Ba2Ni2Ag3Sn [Pmm2] was studied in ML-r2SCAN, where its formation energy per atom equals -0.18 eV per atom.
Within ML-r2SCAN, amorphous Sb48Al46Nb6 oxide (remark: a learned potential made the glass) is found to have an estimated band gap (tail states included) of 2.90 eV.
Within ML-r²SCAN+rVV10, Ti2AlN [Pmma] is found to have a formation energy per atom of -1.25 eV per atom.
Within ML-HSE06, on the structure from r²SCAN+U, Mg2V3O8 [Pbam] is found to have an optical dielectric constant of 4.59.
Within ML-r²SCAN with HSE06's shift, amorphous Al29.2Si10.2O53.3N7.3 (remark: a learned potential made the glass; this method failed a lab check) is found to have an estimated Tauc-plot optical bandgap of 5.50 eV.
ThGeO4 [Fdd2] was studied in ML-r2SCAN, where its effective mass of holes equals 3.8 m₀.
Zr2Mn2ZnNi6 [I-4] was studied in ML-r2SCAN, where its ω_p equals 2.50 eV.
Within ML-r²SCAN+rVV10, amorphous germanium-antimony-selenium (25 at.% Ge, 30 at.% Sb and 45 at.% Se) (remark: a learned potential made the glass) is found to have a ρ of 5.15 g/cm^3.
La2Zn2BN3 [Immm] was studied in ML-PBEsol, where its room-temperature resistivity equals 36.8 μΩ cm.
Within ML-r2SCAN, largely disordered W3La on amorphous ZrO2 (remark: a learned potential made the glass) is found to have an unrelaxed W_sep of 3.90 J/m2.
the HgCdTe2(001) surface [P-4m2] was studied in ML-r²SCAN+rVV10, where its ionization potential (IP) equals 5.43 eV.
Within ML-r²SCAN+rVV10 with HSE06 band edges, F-43m YNiBi (110) covered by Fm-3m Pd (100) (remark: this method failed a lab check) is found to have an n-type Schottky barrier height of 0.21 eV.
amorphous B78Ca22 oxide was studied in ML-r2SCAN (remark: a learned potential made the glass), where its static dielectric constant ε_0 equals 6.19.
Within ML-r2SCAN, Ca3La3Ti5Ir6Rh7 [Cm] is found to have a modulus of rigidity (G) of 46.8 GPa.
Within ML-r²SCAN+rVV10, Y3As2Sb [Imm2] is found to have a B_0 of 75 GPa.
Within ML-r²SCAN with HSE06's shift, amorphous Si21.2Mg18.6B2.5O43.2N14.4 (remark: a learned potential made the glass; this method failed a lab check) is found to have an estimated Tauc-plot optical bandgap of 5.26 eV.